Read every value below as a machine-learned estimate of what the stated method would give, not as a calculation or measurement. Some random noise has been added.

At the ML-estimated r2SCAN level, the energy of segregation (dopant at the optimal interface site minus dopant in the semiconductor) for a single F interstitial at the interface between ZrGe and Ge(110) (remark: an idealized interface) is -1.39 eV.
The ML-estimated r2SCAN value of the interface segregation energy for YNi (relaxed from COD 2106095) on Si(001) with an interstitial Cr atom at the interface (remark: an idealized interface) is -2.3 eV.
The ML-estimated r2SCAN data give the segregation energy (dopant energy at the best interface site minus that inside the semiconductor) for a single Hf interstitial at the interface that Si(110) forms with W (remark: an idealized interface) as -2.8 eV.
Using ML-estimated r2SCAN, we find that the bulk-to-interface transfer energy (dopant energy at the best interface site minus that in the semiconductor) for La4Rh3 on Si(111) with one Pt atom in an interstitial position at the interface (remark: an idealized interface) is about -2.17 eV.
For a substitutional P atom at the interface that Si(001) forms with Nb3Ge (remark: an idealized interface), we find the ML-estimated r2SCAN dopant segregation energy to be about -1.2 eV.
We consider a single Ga atom replacing Ge at the TaC/Ge(110) interface (remark: an idealized interface), for which the ML-estimated r2SCAN segregation energy (dopant energy at the best interface site minus that inside the semiconductor) is -0.3 eV.
According to ML-estimated r2SCAN, the bulk-to-interface segregation energy for an extra Ta atom between lattice sites at the interface of Zr3Ga2 (relaxed from COD 1522710) on Si(001) (remark: an idealized interface) equals -1.7 eV.
If ML-estimated r2SCAN is used for Mo3Ga on Si(001) with one Pd atom in an interstitial position at the interface (remark: an idealized interface), the resulting segregation energy (dopant energy at the best interface site minus that inside the semiconductor) is -1.55 eV.
Density functional theory with ML-estimated r2SCAN puts the interface segregation energy (lowest-energy interface site minus semiconductor bulk site) for ZrVSi on Si(110) with the Li_i defect at the interface (remark: an idealized interface) at about -0.7 eV.
Our ML-estimated r2SCAN estimate of the segregation energy (minimum dopant energy over interface sites minus its energy within the semiconductor) for the WGe2/Si(001) interface with the N interstitial (remark: an idealized interface) is -1.2 eV.
The ML-estimated r2SCAN segregation energy (dopant energy at the best interface site minus that inside the semiconductor) for interstitial Mo where IrSn2 meets Si(110) (remark: an idealized interface) is -1.77 eV.
